{"formula": "In0.3125Ga0.6875P/Al0.3125Ga0.6875As0.9375Sb0.0625 on In0.25Al0.75As(001)", "xc": "ML-HSE06+SOC", "remark": "this method failed a lab check", "conduction band offset of Al0.3125Ga0.6875As0.9375Sb0.0625 with respect to In0.3125Ga0.6875P [eV]": -0.04}
{"formula": "InGaSb (In fraction 0.125)/In0.6875Ga0.3125As0.4375P0.5625 heterojunction, strained to InP (001)", "xc": "ML-HSE06+SOC", "remark": "this method failed a lab check", "conduction band offset of In0.6875Ga0.3125As0.4375P0.5625 with respect to In0.125Ga0.875Sb [eV]": -0.57}
{"formula": "Al0.0625Ga0.9375As0.5Sb0.5/CdS heterojunction, strained to In0.375Al0.625As (001)", "xc": "ML-HSE06+SOC", "remark": "this method failed a lab check", "conduction band offset of CdS with respect to Al0.0625Ga0.9375As0.5Sb0.5 [eV]": -0.59}
{"formula": "SiGe (Ge fraction 0.15625)/SiGe (Ge fraction 0.84375) heterojunction, strained to Al0.875Ga0.125As (110)", "xc": "ML-HSE06+SOC", "remark": "this method failed a lab check", "conduction band offset of Si0.15625Ge0.84375 with respect to Si0.84375Ge0.15625 [eV]": 0.37}
{"formula": "GaP0.375Sb0.625/AlAs0.3125Sb0.6875 on InP(001)", "xc": "ML-HSE06+SOC", "remark": "this method failed a lab check", "conduction band offset of AlAs0.3125Sb0.6875 with respect to GaP0.375Sb0.625 [eV]": 0.14}
{"formula": "In0.5Al0.1875Ga0.3125As/GaAsSb (Sb fraction 0.4375) heterojunction, strained to GaAs (001)", "xc": "ML-HSE06+SOC", "remark": "this method failed a lab check", "conduction band offset of GaAs0.5625Sb0.4375 with respect to In0.5Al0.1875Ga0.3125As [eV]": 0.36}
{"formula": "In0.1875Al0.8125As0.375P0.625/InGaAs (In fraction 0.5) heterojunction, strained to GaAs (001)", "xc": "ML-HSE06+SOC", "remark": "this method failed a lab check", "conduction band offset of In0.5Ga0.5As with respect to In0.1875Al0.8125As0.375P0.625 [eV]": -0.36}
{"formula": "In0.5Al0.125Ga0.375P/Al0.875In0.125As0.0625Sb0.9375 heterojunction, strained to GaAs (001)", "xc": "ML-HSE06+SOC", "remark": "this method failed a lab check", "conduction band offset of Al0.875In0.125As0.0625Sb0.9375 with respect to In0.5Al0.125Ga0.375P [eV]": -0.25}
{"formula": "CdZnS (Cd fraction 0.125)/AlGaN (Al fraction 0.125) heterojunction, strained to ZnO (0001)", "xc": "ML-HSE06+SOC", "remark": "this method failed a lab check", "conduction band offset of Al0.125Ga0.875N with respect to Cd0.125Zn0.875S [eV]": 0.06}
{"formula": "In0.1875Al0.6875Ga0.125N/Al0.125Ga0.875N on ZnO(0001)", "xc": "ML-HSE06+SOC", "remark": "this method failed a lab check", "conduction band offset of Al0.125Ga0.875N with respect to In0.1875Al0.6875Ga0.125N [eV]": -0.15}
{"formula": "In0.6875Al0.3125As0.6875Sb0.3125/InGaAs (In fraction 0.25) heterojunction, strained to GaSb (110)", "xc": "ML-HSE06+SOC", "remark": "this method failed a lab check", "conduction band offset of In0.25Ga0.75As with respect to In0.6875Al0.3125As0.6875Sb0.3125 [eV]": -0.61}
{"formula": "GaAs/Al0.75Ga0.25As on InP(001)", "xc": "ML-HSE06+SOC", "remark": "this method failed a lab check", "conduction band offset of Al0.75Ga0.25As with respect to GaAs [eV]": 0.45}
{"formula": "AlAs/AlN0.8125Sb0.1875 heterojunction, strained to GaAs0.8125Sb0.1875 (001)", "xc": "ML-HSE06+SOC", "remark": "this method failed a lab check", "conduction band offset of AlN0.8125Sb0.1875 with respect to AlAs [eV]": 0.23}
{"formula": "In0.0625Al0.4375Ga0.5P/AlP on GaP(110)", "xc": "ML-HSE06+SOC", "remark": "this method failed a lab check", "conduction band offset of AlP with respect to In0.0625Al0.4375Ga0.5P [eV]": -0.30}
{"formula": "In0.125Al0.875As0.4375P0.5625/HgMgS (Hg fraction 0.0625) heterojunction, strained to AlAs0.875P0.125 (001)", "xc": "ML-HSE06+SOC", "remark": "this method failed a lab check", "conduction band offset of Hg0.0625Mg0.9375S with respect to In0.125Al0.875As0.4375P0.5625 [eV]": 0.05}
{"formula": "InGaAs (In fraction 0.5)/AlAsSb (Sb fraction 0.5) heterojunction, strained to InP (001)", "xc": "ML-HSE06+SOC", "remark": "this method failed a lab check", "conduction band offset of AlAs0.5Sb0.5 with respect to In0.5Ga0.5As [eV]": 0.86}